Machine-learning estimates, not calculations

cubic C(111)/NiTiO₃(0001) junction / ML-predicted r2SCAN+rVV10 / ideal work of separation 1.27 J/m²
Pd₇Se₂(100)/Ta₂N(101̄0) junction / ML-predicted r2SCAN+rVV10 / ideal work of separation 3.93 J/m²
P63/mmc Co(0001) on P42/mnm MgF2(110) / ML-predicted r2SCAN+rVV10 (remark: this method failed a lab check: work of separation) / ideal work of separation 0.6 J/m²
TiGa₃(112)/AlN(112̄0) junction / ML-predicted r2SCAN+rVV10 (remark: this method failed a lab check: work of separation) / ideal work of separation 2.14 J/m²
Bi₂Ru₂O₇(100)/Gd₃NbO₇(010) junction / ML-predicted r2SCAN+rVV10 (remark: this method failed a lab check: work of separation) / ideal work of separation 1.79 J/m²
ScTaO₄(110)/LiI(110) junction / ML-predicted r2SCAN+rVV10 / ideal work of separation 0.52 J/m²
Pnma PtSi(011) on P4/mmm NbRu(110) / ML-predicted r2SCAN+rVV10 / ideal work of separation 4.09 J/m²
HfSiO₄(100) covered by Co(0001) / ML-predicted r2SCAN+rVV10 (remark: this method failed a lab check: a work of adhesion's change between two substrates) / ideal work of separation 0.94 J/m²
Fm-3m TiC(100) on P6/mmm TiB2(0001) / ML-predicted r2SCAN+rVV10 / ideal work of separation 4.87 J/m²
CuS(0001)/OsAl₂(001) junction / ML-predicted r2SCAN+rVV10 (remark: this method failed a lab check: work of separation) / ideal work of separation 2.53 J/m²
Fd-3m NdMg2(110) on Fm-3m Cs2TeCl6(110) / ML-predicted r2SCAN+rVV10 (remark: this method failed a lab check: work of separation) / ideal work of separation 2 J/m²
Pnma BeAl2O4(100) on I41/amd TaBO4(110) / ML-predicted r2SCAN+rVV10 / ideal work of separation 1.54 J/m²
YbPd(111)/LiNbO₂(0001) junction / ML-predicted r2SCAN+rVV10 (remark: this method failed a lab check: work of separation) / ideal work of separation 1.17 J/m²
HfIr₃(100)/cubic LaAlO₃(100) junction / ML-predicted r2SCAN+rVV10 (remark: this method failed a lab check: work of separation) / ideal work of separation 2.96 J/m²
Cu(110)/TaSi₂(101̄1) junction / ML-predicted r2SCAN+rVV10 / ideal work of separation 3.36 J/m²
Mo(100)/CuSe₂(101) junction / ML-predicted r2SCAN+rVV10 / ideal work of separation 4.62 J/m²
ScB₂(112̄0)/BeAl₂O₄(101) junction / ML-predicted r2SCAN+rVV10 (remark: this method failed a lab check: work of separation) / ideal work of separation 2.55 J/m²
MgPSe₃(0001)/PbO(100) junction / ML-predicted r2SCAN+rVV10 / ideal work of separation 0.22 J/m²
ZrSe₃(001)/AcOCl(001) junction / ML-predicted r2SCAN+rVV10 / ideal work of separation 0.34 J/m²
Gd₂BiO₂(001)/VRh₃(110) junction / ML-predicted r2SCAN+rVV10 / ideal work of separation 3.24 J/m²
Cr₂AlC(0001)/TaB(010) junction / ML-predicted r2SCAN+rVV10 / ideal work of separation 6.1 J/m²
Cmce Ga(111) on Cmcm YGe3(001) / ML-predicted r2SCAN+rVV10 / ideal work of separation 1.59 J/m²
P42/mnm MoO2(001) on F-43m NdPdBi(100) / ML-predicted r2SCAN+rVV10 (remark: this method failed a lab check: work of separation) / ideal work of separation 1.87 J/m²
Pm-3m PrHg(111) on I4/mmm Mn2Au(110) / ML-predicted r2SCAN+rVV10 / ideal work of separation 2.13 J/m²
NbB(111)/YSb(100) junction / ML-predicted r2SCAN+rVV10 / ideal work of separation 2.14 J/m²
SnO(001)/SrCuAs(101̄0) junction / ML-predicted r2SCAN+rVV10 / ideal work of separation 0.6 J/m²
GaN(101̄0) covered by Ca(111) / ML-predicted r2SCAN+rVV10 (remark: this method failed its lab check) / ideal work of separation 2.03 J/m²
Ta₂C(011̄1)/LaScO₃(001) junction / ML-predicted r2SCAN+rVV10 (remark: this method failed a lab check: work of separation) / ideal work of separation 1.96 J/m²
P63/mmc Ta3AlC2(0001) on R-3m PtCoO2(0001) / ML-predicted r2SCAN+rVV10 / ideal work of separation 7.46 J/m²
Mo₃Si(100)/CdAs₂O₆(101̄2) junction / ML-predicted r2SCAN+rVV10 (remark: this method failed a lab check: work of separation) / ideal work of separation 3.19 J/m²
R-3 Mo3Te4(01-12) on Fd-3m Ca2Ta2O7(110) / ML-predicted r2SCAN+rVV10 (remark: this method failed a lab check: work of separation) / ideal work of separation 0.56 J/m²
NbAu₂(101̄0)/SrPd₂(100) junction / ML-predicted r2SCAN+rVV10 / ideal work of separation 3.36 J/m²